Approximate values from a learned model for possibly hypothetical materials (not calculations):

When amorphous zirconium-silicon (44 at.% Zr and 56 at.% Si, 1.991 g/cc) is calculated with ML-r²SCAN+rVV10 (remark: a learned potential made the glass), the formation energy relative to the pure elements is -0.44 eV/atom.

We ran ML-r²SCAN+rVV10 on a-Zr-Hf-Al-Nb-O (cation ratio Zr:Hf:Al:Nb = 48:30:13:9) (remark: a learned potential made the glass) and found that its formation energy relative to the pure elements is -3.54 eV/atom.

When a-Zn-Si-O (cation ratio Zn:Si = 69:31) is calculated with ML-r²SCAN+rVV10 (remark: a learned potential made the glass), the formation energy relative to the pure elements is -2.13 eV/atom.

When amorphous Zn-doped ZrO2 (7 cation % Zn) is calculated with ML-r²SCAN+rVV10 (remark: a learned potential made the glass), the formation energy relative to the pure elements is -3.57 eV/atom.

We ran ML-r²SCAN+rVV10 on amorphous Zr41Hf23La22Ti14 oxide (remark: a learned potential made the glass) and found that its formation energy relative to the pure elements is -3.68 eV/atom.

We ran ML-r²SCAN+rVV10 on a-Mg3Te2 (remark: a learned potential made the glass) and found that its formation energy relative to the pure elements is -0.72 eV/atom.

When a-Lu-Hf-Al-O (cation ratio Lu:Hf:Al = 35:35:30) is calculated with ML-r²SCAN+rVV10 (remark: a learned potential made the glass), the formation energy relative to the pure elements is -3.61 eV/atom.

When amorphous gallium-silicon-tellurium-selenium (15 at.% Ga, 54 at.% Si, 18 at.% Te and 13 at.% Se) is calculated with ML-r²SCAN+rVV10 (remark: a learned potential made the glass), the formation energy relative to the pure elements is -0.02 eV/atom.

When amorphous Si89Zr11 oxynitride with 18% N is calculated with ML-r²SCAN+rVV10 (remark: a learned potential made the glass), the formation energy relative to the pure elements is -2.62 eV/atom.

We ran ML-r²SCAN+rVV10 on amorphous Hf49Si22Ba20Y9 oxynitride with 6% N (remark: a learned potential made the glass) and found that its formation energy relative to the pure elements is -3.39 eV/atom.

We ran ML-r²SCAN+rVV10 on amorphous germanium-antimony-tellurium (4 at.% Ge, 46 at.% Sb and 50 at.% Te) (remark: a learned potential made the glass) and found that its formation energy relative to the pure elements is 0.05 eV/atom.

When a-Al17.7Y10.1Mg9.3Hf5.1O50.8N6.9 is calculated with ML-r²SCAN+rVV10 (remark: a learned potential made the glass), the formation energy relative to the pure elements is -3.14 eV/atom.